Surrogate-model predictions for materials that may not exist:

Q: What does ML-r2SCAN give for the Cu2O4Ru (101) surface (P4_1)?
A: The surface energy γ is 1.17 J/m2.

Q: What does ML-r2SCAN give for the (110) surface of KInTi4O10 (I4/m)?
A: The surface energy γ is 0.77 J/m2.

Task: estimate the ML-r²SCAN+rVV10 result for the Br7Cs3Ge2 (100) surface (P2_1/c).
Answer: surface energy γ 0.19 J/m2

Task: estimate the ML-r2SCAN result for the N3WY (010) surface (Ama2).
Answer: surface energy γ 1.13 J/m2